trigonal Cu9Si2Te5(0001) slab (#164) by ML-r²SCAN+D4 → surface energy 0.1 J/m²
Bi3ScTa12O36 (Cm) by ML-DFT (r2SCAN) → predicted band gap 3.5 eV
Sr2PdGe (R3m) by ML-DFT (r2SCAN) → energy of formation -0.6 eV per atom
tetragonal KRe (#123) by ML-r²SCAN, quasi-harmonic to first order → mean linear thermal expansion at 300 K by r2SCAN 23 10⁻⁶/K